Cu₃Au(111) on O-terminated delafossite-structured PdCoO₂(0001) by ML-r²SCAN+rVV10 (remark: this method failed a lab check) => work of separation 2.63 J/m²
Rh(001) on rock salt-structured VN(110) by ML-r²SCAN+rVV10 (remark: this method failed a lab check) => work of separation 4.17 J/m²
Pt(001) on Hf-terminated aluminium diboride-structured HfB₂(0001) by ML-r²SCAN+rVV10 (remark: this method failed a lab check) => work of separation 6.35 J/m²
Hf(0001) on B-terminated aluminium diboride-structured TiB₂(0001) by ML-r²SCAN+rVV10 (remark: this method failed a lab check) => work of separation 6.39 J/m²
AgMg(110) on β-NaFeO2-structured LiGaO₂(100) by ML-r²SCAN+rVV10 (remark: this method failed a lab check) => work of separation 1.78 J/m²
Cd(0001) on rock salt-structured BaO(110) by ML-r²SCAN+rVV10 (remark: this method failed a lab check) => work of separation 0.98 J/m²
Ni(001) on pseudobrookite-structured Ta₃N₅(110) by ML-r²SCAN+rVV10 (remark: this method failed a lab check) => work of separation 2.42 J/m²
Pt(111) on Ta-terminated CuAl2-structured Ta₂B(001) by ML-r²SCAN+rVV10 (remark: this method failed a lab check) => work of separation 6.03 J/m²
Sn(100) on fluorite-structured CaF₂(110) by ML-r²SCAN+rVV10 (remark: this method failed a lab check) => work of separation 0.33 J/m²
Rh(001) on spinel-structured ZnAl₂O₄(001) by ML-r²SCAN+rVV10 (remark: this method failed a lab check) => work of separation 1.34 J/m²
Al(111) on V-terminated A15-structured V₃Si(111) by ML-r²SCAN+rVV10 (remark: this method failed a lab check) => work of separation 3.34 J/m²
Cu₃Au(111) on Mg-terminated cubic perovskite-structured KMgF₃(001) by ML-r²SCAN+rVV10 (remark: this method failed a lab check) => work of separation 0.50 J/m²
Pt(001) on monoclinic tungsten trioxide-structured WO₃(1̄01) by ML-r²SCAN+rVV10 (remark: this method failed a lab check) => work of separation 0.58 J/m²
Na(110) on LaOCl(001) (matlockite structure) by ML-r²SCAN+rVV10 (remark: this method failed a lab check) => work of separation 0.24 J/m²
Sb(0001) on wurtzite-structured BeO(112̄0) by ML-r²SCAN+rVV10 (remark: this method failed a lab check) => work of separation 0.24 J/m²
Be(0001) on Ca-terminated orthorhombic perovskite-structured CaTiO₃(010) by ML-r²SCAN+rVV10 (remark: this method failed a lab check) => work of separation 1.07 J/m²
Pt(001) on trigonal boria-structured B₂O₃(011̄1) by ML-r²SCAN+rVV10 (remark: this method failed a lab check) => work of separation 0.42 J/m²
Cu(111) on KBr(001) (rock salt structure) by ML-r²SCAN+rVV10 (remark: this method failed a lab check) => work of separation 0.42 J/m²
In(101) on N-terminated ε-Fe2N-structured Ta₂N(0001) by ML-r²SCAN+rVV10 (remark: this method failed a lab check) => work of separation 1.06 J/m²
Li(110) on rutile-structured OsO₂(110) by ML-r²SCAN+rVV10 (remark: this method failed a lab check) => work of separation 3.54 J/m²
TiN(001) on cubic perovskite-structured KMgF₃(110) by ML-r²SCAN+rVV10 (remark: this method failed a lab check) => work of separation 0.63 J/m²
Sr(001) on Ti-terminated 211 MAX-structured Ti₂AlC(0001) by ML-r²SCAN+rVV10 (remark: this method failed a lab check) => work of separation 1.75 J/m²
Os(0001) on Ga-ended Ti2GaC(0001) (211 MAX structure) by ML-r²SCAN+rVV10 (remark: this method failed a lab check) => work of separation 4.31 J/m²
Ir(111) on TiSi-terminated Mn5Si3-structured Ti₅Si₃(0001) by ML-r²SCAN+rVV10 (remark: this method failed a lab check) => work of separation 5.00 J/m²
Au(111) on LaPO4(010) (monazite structure) by ML-r²SCAN+rVV10 (remark: this method failed a lab check) => work of separation 0.49 J/m²
Pt(001) on tugarinovite-structured MoO₂(010) by ML-r²SCAN+rVV10 (remark: this method failed a lab check) => work of separation 1.43 J/m²
Ag(001) on YAlO3(001) (orthorhombic perovskite structure) by ML-r²SCAN+rVV10 (remark: this method failed a lab check) => work of separation 0.90 J/m²
Ag(111) on orthorhombic perovskite-structured CaTiO₃(100) by ML-r²SCAN+rVV10 (remark: this method failed a lab check) => work of separation 0.71 J/m²
Sb(0001) on zircon-structured ZrSiO₄(100) by ML-r²SCAN+rVV10 (remark: this method failed a lab check) => work of separation 0.35 J/m²
CuAu(101) on anti-rutile-structured Ti₂N(111) by ML-r²SCAN+rVV10 (remark: this method failed a lab check) => work of separation 2.70 J/m²
AgMg(110) on MnP-structured PdSi(011) by ML-r²SCAN+rVV10 (remark: this method failed a lab check) => work of separation 2.13 J/m²
Ga(010) on Hf-terminated orthorhombic perovskite-structured SrHfO₃(010) by ML-r²SCAN+rVV10 (remark: this method failed a lab check) => work of separation 0.95 J/m²